Estimated by a model fitted to DFT

compound & functional & remark & W_sep [J/m²] \\
\hline
interface between Cu₃Au (111) and Li₃PO₄ (110) (lithiophosphate structure) & estimated r2SCAN+rVV10 & this method failed a lab check: a work of adhesion's change between two substrates & 0.6 \\
tetragonal ZrS (001)/orthorhombic OsP₂ (010) & estimated r2SCAN+rVV10 & this method failed a lab check: work of separation & 1.3 \\
tetragonal RuO₂ (110)/orthorhombic Na₂PtO₂ (001) & estimated r2SCAN+rVV10 & this method failed a lab check: work of separation & 1.1 \\
P63/mmc Ru(10-10) on P6/mmm YbSi2(10-11) & estimated r2SCAN+rVV10 & - & 4 \\
tetragonal V₃B₂ (110)/W (110) (Im3̄m) & estimated r2SCAN+rVV10 & - & 5.7 \\
Pt3Sn(111) on LaOBr(001) (matlockite structure) & estimated r2SCAN+rVV10 & this method failed a lab check: a work of adhesion's change between two substrates & 0.4 \\
monoclinic InNbO₄ (110)/rhombohedral NaInS₂ (101̄4) & estimated r2SCAN+rVV10 & - & 0.9 \\
hexagonal Mg (101̄0)/orthorhombic YAlO₃ (100) & estimated r2SCAN+rVV10 & this method failed a lab check: work of separation & 1.3 \\
cubic Pb (110)/orthorhombic Y₃TaO₇ (100) & estimated r2SCAN+rVV10 & this method failed a lab check: work of separation & 0.7 \\
orthorhombic Cu₃Ge (100)/hexagonal AlTi₄N₃ (0001) & estimated r2SCAN+rVV10 & - & 4.1 \\
orthorhombic RuB₂ (110)/hexagonal Nb₄AlC₃ (0001) & estimated r2SCAN+rVV10 & - & 5.2 \\
interface between Co (0001) and RuB₂ (110) (ruthenium diboride structure) & estimated r2SCAN+rVV10 & this method has passed no lab check, and failed one on pairs that react & 4.1 \\